Estimates, from a fitted model

For each compound: ML-estimated fundamental band gap [electron volts]; ML-estimated highest zone-centre phonon frequency [cm-1]; ML-estimated average atomic volume [Å^3]; ML-estimated thermal conductivity λ [W/mK]
NdTe₂H₃O₉, 3.75, 1891, 11.63, 1.83
Lu₃SbAs₄O₁₂, 3.49, 820, 15.22, 1.89
Ba₂GdAlO₅, 5.27, 763, 16.17, 1.74
Ge₀.₁Pb₀.₈₇Se₀.₉S₀.₁₃, 0.38, 118, 28.2, 0.67
SrLaGe₂S₆, 2.72, 420, 23.6, 0.90
InSn2Cl5, 3.38, 276, 27.4, 0.65
Bi₃AlTeO₉, 3.01, 811, 13.50, 1.44
ordered Ge₀.₅Sn₀.₅S, 1.37, 314, 22.6, 1.09
IKO2, 2.56, 697, 20.7, 1.51
S₀.₆Sb₂Se₂.₄ [Pnma], 1.20, 271, 26.5, 0.90
Hg₇.₅As₄Cl₅.₇Br₀.₃, 1.84, 288, 25.8, 0.501
SrPt₃O₄, 0.30, 607, 12.70, 7.4
K2PtO3, 1.39, 595, 15.51, 3.56
Sr₀.₃Zn₃Cd₀.₇Se₄, 2.40, 240, 24.2, 2.00
Sr2ZrF8, 8.08, 564, 13.62, 1.68
Cu₀.₈Zn₀.₂Cr₂Se₄, 0.81, 295, 20.1, 1.88
CsZn₂BBr₂S₃, 4.80, 942, 28.4, 1.00
NaCuSnTe₃, 0.61, 202, 29.7, 0.68
InAs₀.₅₈P₀.₄₂ [F4̄3m], 0.77, 313, 26.7, 16.9
Cu₀.₈Co₂.₂O₄, 0.83, 672, 9.45, 8.1
CsCuS [Fddd], 2.53, 367, 31.9, 1.15
MoS₁.₅₆Se₀.₄₄, 1.83, 455, 18.16, 42.6
YTaB₂O₇, 4.81, 1366, 10.92, 3.47
YCuTeSe, 1.22, 205, 25.2, 1.50
BaGeSe3, 1.96, 308, 29.6, 0.71
AgGa₀.₁Rh₀.₉O₂, 1.74, 634, 12.52, 5.9
BaPrCl5, 6.55, 242, 27.5, 0.82
Eu₁.₅Gd₀.₅O₃, 3.94, 599, 15.49, 3.54
AgHgSbSe₃ [Cmcm], 1.19, 213, 25.2, 0.313
Na₂Ca₀.₀₀₃Ba₀.₀₀₁SO₄, 7.34, 1203, 12.59, 2.17
BaLi₁₈O₁₀ [P4/ncc], 6.15, 656, 9.38, 4.55
Ce₀.₃La₂O₇Zr₁.₇, 4.19, 722, 14.17, 2.42